# Estimates from a network trained on simulations for possibly hypothetical materials

At the ML-r2SCAN+rVV10 level, a film of Ag(001) on La-terminated La2SiO5(010) (remark: this method failed a lab check) shows an interface separation energy of 0.71 J/m2.
According to an ML model of the study of a defect (r2SCAN, against HSE06's band edges), interstitial Br in MgGeO3 (Cmcm) (remark: further charges may be stable) has a defect formation enthalpy at mid-gap EF under the growth conditions most favourable to the defect of 8.22 eV.
According to ML-HSE06 hybrid DFT, MnCd7 (Immm, no. 71) has an estimated VBM–CBM gap of 0.00 eV.
At the ML-r2SCAN meta-GGA level, the CaLaGe2 (011) surface (Immm, no. 71) shows a work function of 2.61 eV.
According to ML-r2SCAN meta-GGA, the Cr3Ga/GaSb(100) interface has an interfacial energy of 1.65 J/m2.
According to ML-r2SCAN with HSE06's shift, amorphous Al55Sb45 oxynitride with 47% N (remark: a learned potential made the glass; this method failed a lab check) has an estimated optical gap E_opt from Tauc extrapolation of 2.95 eV.
At the ML-r2SCAN+rVV10 with HSE06 band edges level, Fm-3m SrSe(100) on P31c Si3N4(10-10) shows a VBO (film − the substrate) of 1.03 eV.
According to ML-DD-r2SCANH with spin-orbit coupling, Ra2MgTeO6 (Fm-3m, no. 225) has an estimated VBM–CBM gap of 4.78 eV.
According to ML-HSE06 hybrid DFT, MgPdTeO6 (P312, no. 149) has an estimated VBM–CBM gap of 3.39 eV.
At the ML-r2SCAN meta-GGA level, Y3Sc6GeN4 (P1, no. 1) shows a compression modulus of 99 GPa.
At the ML-r2SCAN meta-GGA level, the (130) surface of W3ZnO (Cmcm) shows a work function of 4.41 eV.
According to ML-r2SCAN with hybrid band edges, amorphous Ti0.8Sc0.2O1.9 on Ge7Sn (remark: a learned potential made the glass; this method failed a lab check) has a CBO (insulator − the semiconductor) of 1.63 eV.
According to ML-HSE06+SOC, the interface of InxGa1−xAs (x = 0.3125) with In0.125Al0.875As0.5Sb0.5 grown on AlAs(001) (remark: this method failed a lab check) has a VBO (first layer − the second layer) of -0.19 eV.
At the ML-r2SCAN+rVV10 level, the (02-21) surface of Sc6Ge5Se18 (P-3m1) shows a work function of 5.63 eV.
According to ML-r2SCAN, quasi-harmonic to first order, Ir3PtP4 (Pm) has a r²SCAN orientation-averaged coefficient of linear thermal expansion at room temperature of 7.4 ppm/°C.
According to ML-r2SCAN meta-GGA, Sn4As3 on Si(001) has an interfacial energy of 0.64 J/m2.
According to ML-HSE06 hybrid DFT, P8O (I4/mmm, no. 139) has an estimated VBM–CBM gap of 0.94 eV.
According to an ML model of a dielectric-dependent hybrid+SOC, the interface of BaHfxTi1−xO3 (x = 0.25) with KxNa1−xNbO3 (x = 0.5) grown on BiAl0.25Sc0.75O3(001) (remark: this method failed a lab check) has a CBO (second layer − the first layer) of -0.41 eV.
At the ML-r2SCAN meta-GGA level, the Ba2CdB6Se12 (10-11) surface (R-3, no. 148) (from the bulk band edges) shows an ionization energy of 6.03 eV.
According to ML-HSE06 hybrid DFT, an Au vacancy defect (Vac(Au)) in AuIn2S3Cl (R-3m, no. 166) (remark: further charges may be stable) has an acceptor level (0/-1) above Ev of 0.15 eV.
According to ML-r2SCAN meta-GGA, Ca6Ga3Ge3Rh2 (P4_2/mcm, no. 132) has a room-temperature resistivity of 82 micro-ohm cm.
According to ML-r2SCAN+rVV10, the W5Mo3 (001) surface (P4/mmm, no. 123) has a γ_surf of 3.75 J/m2.
At the ML-r2SCAN meta-GGA level, Ni alloyed with F (T = 900 K) shows a Gibbs free energy of grain boundary segregation of -1.40 eV.
According to ML-r2SCAN+rVV10 with HSE06 band edges, Fm-3m LaN(100) on Fm-3m K2Pt(110) has a VBO (film − the substrate) of 0.71 eV.
According to ML-HSE06+SOC, the interface of InxGa1−xAs (x = 0.9375) with MgS1−xSex (x = 0.5625) grown on GaSb(001) (remark: this method failed a lab check) has a CBO (second layer − the first layer) of 1.40 eV.
According to ML-r2SCAN meta-GGA, Sc in Ni at 500 K has a Gibbs free energy of grain boundary segregation of -0.96 eV.
At the ML-r2SCAN and r2SCAN+rVV10 level, Si4SnMo2I2O22 (Imma, no. 74) shows an electronic contribution to the dielectric constant of 3.45.
According to ML-r2SCAN with HSE06 band edges, the Pt interstitial (Pt(i)) in MgCN2 (R-3m, no. 166) (growth conditions giving the lowest defect formation energy) (remark: further charges may be stable) has a midgap formation energy of 6.28 eV.
According to ML-r2SCAN+rVV10, amorphous Ge33Se44Te23 (remark: a learned potential made the glass) has an E of 18.5 GPa.
According to ML-r2SCAN+rVV10, amorphous Si-Y-Al-O-N (cation ratio Si:Y:Al = 68:20:12, N/(N+O) = 0.25) (remark: a learned potential made the glass) has a mass density of 3.25 g cm⁻³.
At the ML-r2SCAN meta-GGA level, Ba3P2O3S4 (P6_3, no. 173) shows a direction-averaged coefficient of linear thermal expansion (CLTE) at room temperature of 15.6 ppm/°C.
At the ML-r2SCAN+rVV10 level, amorphous Sr63Zn37 oxide (remark: a learned potential made the glass) shows a mass density of 4.80 g cm⁻³.